Estimated by a model fitted to DFT

Nb₅Si₃(100) [I4/mcm]/MgCN₂(01-12) [R-3m] interface / estimated r2SCAN+rVV10 (remark: this method failed a lab check: work of separation) / work of separation 1.2 J/m^2
Cu₃Al(001) [Pmmn]/LuRh₂(100) [Fd-3m] interface / estimated r2SCAN+rVV10 / work of separation 3.3 J/m^2
P₂O₅(100) [Pnma]/NaCl(110) [Fm-3m] interface / estimated r2SCAN+rVV10 / work of separation 0.3 J/m^2
P6/mmm BaAg5(11-21) on Im-3m Ta(100) / estimated r2SCAN+rVV10 / work of separation 2.6 J/m^2
MnGa(001) [P4/mmm]/Yb(100) [Fm-3m] interface / estimated r2SCAN+rVV10 / work of separation 2.3 J/m^2
Os(10-10) [P6₃/mmc]/InN(11-20) [P6₃mc] interface / estimated r2SCAN+rVV10 (remark: this method failed a lab check: work of separation) / work of separation 3.4 J/m^2
Pt(110) [Fm-3m]/TiRe(111) [Pm-3m] interface / estimated r2SCAN+rVV10 / work of separation 6.3 J/m^2
Ni₃N(10-11) [P6₃22]/SiS₂(100) [Ibam] interface / estimated r2SCAN+rVV10 (remark: this method failed a lab check: work of separation) / work of separation 1.3 J/m^2
Cu₂HgSiTe₄(001) [I-42m]/KCl(100) [Fm-3m] interface / estimated r2SCAN+rVV10 / work of separation 0.3 J/m^2
Al(001)/WO₃(001) interface / estimated r2SCAN+rVV10 (remark: this method failed a lab check: a work of adhesion's change between two substrates) / work of separation 1.5 J/m^2
CdO(100) [Fm-3m]/BaMg₂Bi₂(10-11) [P-3m1] interface / estimated r2SCAN+rVV10 / work of separation 0.9 J/m^2
Yb₃Si₅(10-11) [P-62m]/Cd(10-11) [P6₃/mmc] interface / estimated r2SCAN+rVV10 / work of separation 1.7 J/m^2
Fm-3m ErSb(100) on Pnma LaInO3(001) / estimated r2SCAN+rVV10 (remark: this method failed a lab check: work of separation) / work of separation 1.3 J/m^2
Ag(111) [Fm-3m]/InBi(001) [P4/nmm] interface / estimated r2SCAN+rVV10 / work of separation 0.9 J/m^2
Fd-3m ZnGa2O4(110) on Pnma LaScO3(001) / estimated r2SCAN+rVV10 / work of separation 2.7 J/m^2
GaAs(110) [F-43m]/SrPo(100) [Fm-3m] interface / estimated r2SCAN+rVV10 / work of separation 0.3 J/m^2